Neural-network predictions for known or invented materials (not simulated directly).

Compound; Space group; Case; Functional; Result
Pd2Sn3; Imma; -; ML-DFT (r2SCAN); ρλ along the most favorable axis 13.5 ×10⁻¹⁶ Ω m²
SrAlH5; Pnma; temperature: 300 K; ML-DFT (r2SCAN); phonon thermal conductivity (κ_ph) 3.38 W m-1 K-1
Ag4Na2TeS6; P21/c; temperature: 300 K; ML-DFT (r2SCAN); κ_lat (grain size 100 nm) 0.54 W m-1 K-1
Cs3U3NpS8; R-3m; -; ML-r2SCAN+rVV10; density ρ 5.73 g/cm3